These calculated values have been blurred a little, so none is exact

1. monoclinic HfO₂, (S_O + S_O) complex: approximate HSE (remark: a level of S_O–S_O may be missing) binding energy (positive if they attract) (between neutral defects) 0.15 eV
2. α-Al₂O₃ (R3̄c), (La_Al + Cl_O) complex: approximate HSE transition level above valence band (+2/+1) 0.71 eV